Calculated results with some random noise added

low quartz (SiO2), H_i interstitial beside the O vacancy by approximate HSE06 (remark: v_O–H_i(+3) is lower with its parts further apart; v_O–H_i(+3) may not be converged) -> location of ε(+3/+1) above the valence band edge 1.09 eV
cubic diamond (C), S_C substitution next to substitutional Si on the C sublattice by approximate HSE06 -> +2/+1 thermodynamic level (from VBM) 2.59 eV
h-BN, V_B vacancy beside C in place of one B atom by approximate HSE06 -> location of ε(0/-1) above the valence band edge 2.65 eV
diamond cubic Si in Fd-3m, Au on Si's site next to P on Si's site by approximate HSE06 (remark: at or just beyond a band edge in HSE06) -> +2/+1 ionization level above the VBM 0 eV
baddeleyite-type HfO2, nearest-neighbour configuration of Si substituting for Hf and an interstitial N atom by approximate HSE06 -> ε(+3/+2) − E_V 1.91 eV
2H-WSe2 in P63/mmc, Cl on the Se site by approximate HSE06 -> thermodynamic +1/0 level above the valence band 1.58 eV
β-Ga2O3, iron on the gallium site next to nitrogen in place of one oxygen atom by approximate HSE06 -> transition level above valence band (0/-1) 2.27 eV
wurtzite AlN, S on N's site next to Y on Al's site by approximate HSE06 (remark: at or just beyond a band edge in HSE06) -> location of ε(0/-1) above the valence band edge 5.83 eV
SiGe, ordered as zinc blende (the real alloy is random), C atom occupying a Si site paired with a vacant Ge site by approximate HSE06 (remark: C_Si–v_Ge(0) can rearrange into a lower defect; C_Si–v_Ge(-1) can rearrange into a lower defect) -> thermodynamic 0/-1 level above the valence band 1.35 eV
alpha-SnO in P4/nmm, Ga occupying one Sn site as a nearest neighbour of a single Ga atom replacing Sn by approximate HSE06 -> energy of the +2/0 transition above the valence band top 0.45 eV
cubic Y2O3, Hf at a site normally held by Y and Si on the Y sublattice on neighbouring sites by approximate HSE06 -> E(+2/0) − E_VBM 4.62 eV
α-Al2O3, complex of substitutional Zn on the Al sublattice and a Zn atom occupying an Al site by approximate HSE06 -> E(-1/-2) − E_VBM 1.34 eV
4H-SiC, As_Si-C_i complex by approximate HSE06 -> (0/-1) level measured from the valence band maximum 2.1 eV
Hf0.5Zr0.5O2 in hafnia's polar orthorhombic form, with Hf and Zr in alternate (001) planes, Ti on Hf's site next to Y on Hf's site by approximate HSE06 -> transition level above valence band (-1/-2) 3.85 eV
zinc-blende GaSb in F-43m, first-neighbour pair formed by one Be atom in place of a host Ga atom and the V_Ga defect by approximate HSE06 -> -2/-3 charge-state transition energy above the VBM 0.38 eV
zinc-blende GaP, nearest-neighbor pair of a missing P atom and O at a P site by approximate HSE06 (remark: the host may rearrange around O_P–v_P(+2); the host may rearrange around O_P–v_P(0); O_P–v_P can rearrange into a lower defect) -> transition level for +2/0 relative to the VBM 1.16 eV